These calculated values have been blurred a little, so none is exact.

With the approximate DFT-HSE06 functional, the transition level ε(+4/+5) measured from the VBM for a complex of C replacing O and Li at an interstitial site in beta-gallium oxide (remark: C_O–Li_i(+5) may not be converged; the host may rearrange around C_O–Li_i(+4); the host may rearrange around C_O–Li_i(+5)) works out to about 1.99 eV.
In approximate PBE0, the transition level ε(+1/+2) measured from the VBM associated with C on B's site next to O on N's site in h-BN (P63/mmc) is 1.5 eV.
The approximate DFT-r2SCAN transition level ε(-1/0) measured from the VBM for a complex of As replacing N and a missing Ga atom in alpha-gallium nitride (remark: As_N–v_Ga(0) can rearrange into a lower defect; As_N–v_Ga can rearrange into a lower defect) is 1.53 eV.
Based on approximate DFT-HSE06, the transition level ε(0/+1) measured from the VBM for Hf on In's site next to Mg on In's site in bixbyite In2O3 (Ia-3) is estimated at about 0.73 eV.
As for a complex of Zn replacing Al and a missing N atom in wurtzite aluminum nitride, the transition level ε(-2/-1) measured from the VBM with approximate DFT-r2SCAN comes out at about 5.43 eV.
The transition level ε(+2/+4) measured from the VBM for a complex of S replacing O and Sn replacing Hf in monoclinic hafnium oxide (P2₁/c, monoclinic) (remark: a level of S_O–Sn_Hf may be missing), according to approximate PBE0, is 1.38 eV.
